Surrogate-model predictions

CaF2 in Fm-3m, nearest-neighbour configuration of Re substituting for Ca and substitutional La on the Ca site | ML-predicted HSE06 | charge-conserving binding energy for La_Ca(0) + Re_Ca(-2) → La_Ca–Re_Ca(-2) 1.04 eV
4H-SiC in P63mc, pair made of a substitutional Ti impurity at the Si site and an interstitial vanadium atom | ML-predicted HSE06 | binding energy (positive if they attract) (Ti_Si(0) + vanadium_i(+1) → Ti_Si–vanadium_i(+1)) 0.84 eV
monoclinic HfO2, 1NN complex of one Ba atom in place of a host Hf atom with La occupying one Hf site | ML-predicted HSE06 | charge-conserving binding energy for Ba_Hf(-2) + La_Hf(-1) → Ba_Hf–La_Hf(-3) -0.08 eV
monoclinic ZrO2, C on Zr's site next to Ta on Zr's site | surrogate HSE06 (remark: shallow levels aren't counted) | depth of the +3/+2 level below the CBM 4.9 eV